ML estimates:

triclinic Lu₅GaS₉ in P1̄, substitutional iron on the gallium site, growth conditions most conducive to defect formation | ML-r2SCAN with HSE06 band edges (remark: further charges may be stable) | defect formation energy of the +2 charge state for E_F at the valence band edge 0.35 eV
celsian (BaAl₂Si₂O₈), substitutional gold on the aluminum site, growth conditions most conducive to defect formation | ML-r2SCAN with HSE06 band edges (remark: further charges may be stable) | defect formation energy of the +2 charge state for E_F at the valence band edge 0.83 eV
orthorhombic MgGeAs₂ in Pbam, arsenic vacancy, growth conditions most conducive to defect formation | ML-r2SCAN with HSE06 band edges (remark: further charges may be stable) | defect formation energy of the +2 charge state for E_F at the valence band edge 2.08 eV
orthorhombic GaB₃N₄ in Pmn2₁, nitrogen antisite on the boron site, growth conditions most conducive to defect formation | ML-r2SCAN with HSE06 band edges (remark: further charges may be stable) | defect formation energy of the +2 charge state for E_F at the valence band edge 5.04 eV
orthorhombic PbO in Pbcm, substitutional barium on the lead site, growth conditions most conducive to defect formation | ML-r2SCAN+rVV10 with HSE06 band edges (remark: further charges may be stable) | defect formation energy of the +2 charge state for E_F at the valence band edge 0.58 eV
monoclinic ScIn₃N₄ in Cm, nitrogen self-interstitial, growth conditions most conducive to defect formation | ML-r2SCAN with HSE06 band edges (remark: further charges may be stable) | defect formation energy of the +2 charge state for E_F at the valence band edge 2.00 eV
cubic In₃AlAs₄ in P4̄3m, indium vacancy, growth conditions most conducive to defect formation | ML-r2SCAN+rVV10 with HSE06 band edges (remark: further charges may be stable) | defect formation energy of the +2 charge state for E_F at the valence band edge 2.31 eV
Fr3NbO4 in I-43m, interstitial O, in the growth that favours it most | ML-r2SCAN with HSE06 band edges (remark: further charges may be stable) | defect formation energy of the +2 charge state for E_F at the valence band edge 1.09 eV